Neural-network predictions for real and hypothetical materials (not first-principles results):

When cubic MgTe₂(110) covered by cubic CdS(110) is calculated with ML-r²SCAN+rVV10 with HSE06 band edges, the valence band offset E_v(CdS) − E_v(MgTe₂) is -1.00 eV.
We ran ML-r²SCAN+rVV10 with HSE06 band edges on P-4m2 AlGaAs2(100) [zincblende (110)] on Pna21 ZnSiN2(100) and found that its valence band offset E_v(AlGaAs₂) − E_v(ZnSiN₂) is 1.78 eV.
When cubic FeS₂(100) covered by monoclinic Mg₃P₂O₈(011) is calculated with ML-r²SCAN+rVV10 with HSE06 band edges, the valence band offset E_v(Mg₃P₂O₈) − E_v(FeS₂) is -2.58 eV.
When tetragonal Dy₂O₂Te(103) covered by hexagonal Ba₄Ta₂O₉(101̄2) is calculated with ML-r²SCAN+rVV10 with HSE06 band edges (remark: 4f levels left out), the valence band offset E_v(Ba₄Ta₂O₉) − E_v(Dy₂O₂Te) is -2.64 eV.
We ran ML-r²SCAN+rVV10 with HSE06 band edges on F-43m SiC(110) on I-42d CuBS2(110) and found that its valence band offset E_v(SiC) − E_v(CuBS₂) is -0.50 eV.
We ran ML-r²SCAN+rVV10 with HSE06 band edges on tetragonal CaZnF₄(001) covered by cubic Cu₃NbSe₄(110) and found that its valence band offset E_v(Cu₃NbSe₄) − E_v(CaZnF₄) is 5.12 eV.
When tetragonal CuGaSe₂(110) covered by rhombohedral Al₂O₃(0001) is calculated with ML-r²SCAN+rVV10 with HSE06 band edges, the valence band offset E_v(Al₂O₃) − E_v(CuGaSe₂) is -3.00 eV.
When Fm-3m PbS(100) on P-421m BaS3(001) is calculated with ML-r²SCAN+rVV10 with HSE06 band edges, the valence band offset E_v(PbS) − E_v(BaS₃) is 2.10 eV.